Q: What does ML-r²SCAN give for YFe8Rh4 (I4/mmm)?
A: The spin polarization ratio at the Fermi energy (absolute value) is 53.7 %.

Task: estimate the ML-r²SCAN result for intermetallic Zn6Ag3Pd7 (Immm).
Answer: imaginary part of the interband dielectric function at 3 eV 8.5

Q: What does ML-r²SCAN give for Tm2Zr2O7 (thulium zirconium oxide) (C2/m) (at T = 300 K)?
A: The phonon thermal diffusivity is 2.36 mm²/s.

Q: What does ML-r²SCAN give for intermetallic Hf5Rh4Cu (C2/m)?
A: The B/G ratio is 3.67.

Q: What does ML-r²SCAN give for intermetallic MgTi2Ta (P4/mmm)?
A: The real permittivity ε′ at 633 nm is -1.4.

Q: What does ML-r²SCAN give for intermetallic MgSc5Ni4Pd2 (R3m)?
A: The R(450 nm) is 45.6 %.

Q: What does ML-r²SCAN give for La2Cu4GaSe3 (lanthanum copper gallium selenide) (P-4m2)?
A: The imaginary part of the interband dielectric function at 5 eV is 7.99.

Q: What does ML-r2SCAN+rVV10 give for CaHgFe2Br8 (calcium mercury iron bromide) (R-3)?
A: The basal-plane hole effective mass is 8.3 m0.

Q: What does ML-r²SCAN give for amorphous Co61Fe33P6 (remark: a learned potential made the glass)?
A: The average coordination number is 12.6.

Q: What does ML-r2SCAN and HSE06 give for SrCoBiN4O2 (P21212)?
A: The normal-incidence reflectivity from ε_∞ is 0.163.

Task: estimate the ML-r2SCAN+rVV10 result for a neutral lead-site vacancy in Cs4PbCl6 (cesium lead chloride) (R-3c) (Pb-rich conditions).
Answer: defect formation energy (no ionic relaxation) 6.4 eV

Q: What does ML-r2SCAN with spin–orbit coupling give for Ca2SrUO6 (P21/c)?
A: The linear spin-splitting coefficient for holes is 0.0000 eV Å.